Neural-network predictions for materials that may not exist (not calculations).

## Bi3Fe on amorphous Al2O3
ML-r2SCAN results
remark: a learned potential made the glass
ideal work of separation with unrelaxed surfaces: 0.17 J/m²

## NaTaTeO6 in P-31c, no. 163, Mg-on-Na substitution (MgNa), under the most favorable growth conditions for the defect
ML-r²SCAN with HSE06 band edges results
remark: further charges may be stable
defect formation energy with EF halfway between the VBM and CBM: 0.23 eV

## BaPdIS3 in Cmcm
ML-HSE06 results
predicted band gap: 0.00 eV

## Sc2Nb2InNi4B2 in Pnma, no. 62
ML-r2SCAN results
G: 77 GPa

## YPd3 contact to 4H-SiC(0001)
ML-r²SCAN with HSE06 band edges results
remark: this method failed a lab check
Schottky barrier to the conduction band: 1.46 eV

## Rh2Cu2Mg3 in P-1
ML-r2SCAN results
plasma frequency: 4.54 eV

## film of TaIrTe4(001) on ScVO4(101)
ML-r²SCAN+rVV10 results
remark: this method failed a lab check
work of separation per unit area: 0.36 J/m²

## Ti in P63/mmc, no. 194, isolated Cu solute atom
ML-r2SCAN results
ΔH_sol (elemental solute reference): 0.38 eV

## Ca3ScGa8OsPd19 in P1, no. 1
ML-r2SCAN results
G: 39.8 GPa

## La3Mg on top of a-Al2O3
ML-r2SCAN results
remark: a learned potential made the glass
ideal work of separation with unrelaxed surfaces: 2.93 J/m²

## BaMg4Si2 in Cmmm, no. 65
ML-r²SCAN, quasi-harmonic to first order results
r2SCAN-calculated average linear thermal expansivity at T = 300 K: 17.4 10⁻⁶/K

## C16H18Cl2B4 in P-1, no. 2
ML-r²SCAN+rVV10 results
effective mass of holes: 6.4 m_0

## HoCo2BiTe2Pd14 in P4/mmm, (103) surface
ML-r2SCAN results
workfunction: 4.48 eV

## AgMgInTe3 in C2221, no. 20
ML-r2SCAN results
remark: without LO-TO splitting
ω_max(Γ): 258 cm^-1

## CsNiCl3-type CsCdBr3
ML-r²SCAN+U+rVV10 and HSE06 results
static dielectric constant: 8.4

## ScGe contact to BAs(001)
ML-r2SCAN results
interfacial energy γ: 0.23 J/m²

## Mg8Al10GaAg3Rh6 in Pmm2, no. 25
ML-r2SCAN results
B0: 106 GPa

## Cd4Sn2As4IBr3 in P31m, no. 157
ML-r2SCAN results
ion-clamped dielectric constant (r²SCAN): 7.11

## BaCaTe2 in R-3m, no. 166
an ML model of an optimally tuned hybrid with spin-orbit coupling results
predicted band gap: 2.57 eV

## Zr8O2P3 in R-3m
ML-r2SCAN results
B0: 152 GPa

## monolayer ZrS2/RhTe2
ML-r²SCAN+rVV10 with HSE06 band edges results
remark: this method failed a lab check
Schottky barrier to the conduction band: 0.31 eV

## Hf3Ru on amorphous Al2O3 with 7 O/nm² between them
ML-r2SCAN results
remark: a learned potential made the glass; this method failed a lab check
effective work function: 3.56 eV

## Hf3Sc3CrPd5Au14 in Cm, (101) surface
ML-r2SCAN results
surface energy per unit area: 1.41 J/m²

## CaNb2Pt2(105) surface in I4/mmm, no. 139
ML-r2SCAN results
surface energy per unit area: 1.61 J/m²